This document contains no calculations or measurements, only machine-learned estimates of what each named method would give. Some random noise has been added.

The surrogate HSE06 hybrid DFT number for the binding energy of the complex (neutral defects, energy released on pairing) of substitutional Li complexed with substitutional Sc in diamond cubic Si is 3.29 eV.
Q: What is the surrogate HSE06 hybrid DFT binding energy of the added interstitial for platinum at an interstitial site held at the Al3V cluster in germanium (remark: all defects neutral)? A: 4.3 eV.
The value we adopt for the surrogate HSE06 hybrid DFT association energy (positive means attraction) for neutral defects of the Y$_{\mathrm{Si}}$-N$_{\mathrm{Si}}$ complex in Si (elemental silicon) is 3.19 eV.
System: a vacancy with two P and one S on neighbouring lattice sites in Si-I; functional: surrogate HSE06 hybrid DFT; total binding energy (neutral cluster relative to all its separate neutral parts, positive if bound): about 6.08 eV.
